Estimates for ideal, clean interfaces

Crystal & Theory & Remark & W_sep [J m⁻²] \\
\hline
Pa-3 PdSb2(111) on R-3c Ti2O3(0001) & ML-r2SCAN+rVV10 & - & 1.73 \\
Fd-3m ScNi2(111) on I4/mcm CuAl2(110) & ML-r2SCAN+rVV10 & - & 4.35 \\
Nb2C(201) [Pnma]/BaNb4O6(001) [P4/mmm] interface & ML-r2SCAN+rVV10 & - & 2.67 \\
NiAs(10-10) [P6_3/mmc]/Sr3SnO(100) [Pm-3m] interface & ML-r2SCAN+rVV10 & - & 1.82 \\
Pt2Te3(0001) [R-3m]/ZnAl2S4(110) [Fd-3m] interface & ML-r2SCAN+rVV10 & this method failed a lab check: work of separation & 0.25 \\
Im-3m Na(110) on Pm-3m YPt3(110) & ML-r2SCAN+rVV10 & - & 2.23 \\
ScSi(010) [Cmcm]/CaO2H2(0001) [P-3m1] interface & ML-r2SCAN+rVV10 & this method failed a lab check: work of separation & 0.77 \\
Fm-3m Ag(111) on P4/mmm MnPt(110) & ML-r2SCAN+rVV10 & - & 2.65 \\
Tl(10-11) [P6_3/mmc]/Mo3Si(110) [Pm-3n] interface & ML-r2SCAN+rVV10 & - & 2.28 \\
TiSi2(010) [Fddd]/Ti3AlN(100) [Pm-3m] interface & ML-r2SCAN+rVV10 & - & 2.75 \\
Ir(111) bonded to corundum-structured Al2O3(11−20) & ML-r2SCAN+rVV10 & this method failed a lab check: a work of adhesion's change between two substrates & 1.29 \\
Mg2V2O7(001) [P-1]/MgF2(100) [P4_2/mnm] interface & ML-r2SCAN+rVV10 & - & 0.82 \\
Mo(110) bonded to BaO-terminated BaZrO3(001) & ML-r2SCAN+rVV10 & this method failed a lab check: a work of adhesion's change between two substrates & 0.86 \\
Pb(001) bonded to BaF2(111) & ML-r2SCAN+rVV10 & this method failed a lab check: a work of adhesion's change between two substrates & 0.26 \\
Immm V3B4(001) on P-3m1 Ba3MgNb2O9(10-12) & ML-r2SCAN+rVV10 & this method failed a lab check: work of separation & 1.72 \\
Ba2ZnBi2(010) [Ibam]/CdSe(11-20) [P6_3mc] interface & ML-r2SCAN+rVV10 & - & 0.82 \\
Co2Si(100) [Pnma]/AlTi4N3(0001) [P6_3/mmc] interface & ML-r2SCAN+rVV10 & - & 5.39 \\
Fd-3m LuIr2(110) on P4132 Nb3Al2C(110) & ML-r2SCAN+rVV10 & - & 5.18 \\
HfN(100) [Fm-3m]/Pt(111) [Fm-3m] interface & ML-r2SCAN+rVV10 & - & 4.36 \\
PdS(001) [P4_2/m]/KZnF3(100) [Pm-3m] interface & ML-r2SCAN+rVV10 & - & 0.69 \\
Fm-3m Au(100) on Pmmn Cu3Sn(001) & ML-r2SCAN+rVV10 & - & 2.15 \\
P4/mmm BaNb4O6(001) on Fm-3m Rh(100) & ML-r2SCAN+rVV10 & - & 2.18 \\
WC(10-10) [P-6m2]/NbFeSb(100) [F-43m] interface & ML-r2SCAN+rVV10 & this method failed a lab check: work of separation & 3.88 \\
TaN(10-10) [P-6m2]/SrZn2P2(0001) [P-3m1] interface & ML-r2SCAN+rVV10 & this method failed a lab check: work of separation & 0.67 \\